Estimates, from a fitted model

Columns: ML-estimated modulus of compression [GPa]; ML-estimated polycrystalline shear modulus [gigapascals]; ML-estimated thermal conductivity k [W/(m K)]; ML-estimated formation energy [eV/atom]
CeKSe4Sr2: 37.8, 20.4, 1.62, -2.14
CoSi3: 139, 83, 21.6, -0.19
C2N2O2Sn: 15.7, 10.0, 2.55, -0.51
cadmium selenate: 63, 27.4, 3.83, -1.09
B7K3O12: 39.3, 26.7, 3.69, -2.65
O8Ru3Y8 (C2/c): 135, 66, 4.17, -2.69
CsFFeO4P: 45.6, 26.2, 2.42, -2.43
NiPdV: 192, 84, 33.2, -0.16
CeCo2O5: 164, 69, 5.00, -2.15
In0.99Hg0.01: 40.8, 6.0, 73, -0.05
AsHK6O5: 29.6, 13.0, 1.04, -1.65
Ba3Bi(BO3)3 (R-3): 67, 31.7, 1.32, -2.74
Mg0.91Fe0.09O (Fm-3m): 165, 115, 9.3, -2.94
PbC2N2: 21.4, 12.1, 2.33, 0.38
InP0.3Sb0.7: 54, 25.0, 5.2, -0.20
Sr0.36Ba0.64Sn5: 39.6, 15.8, 7.7, -0.36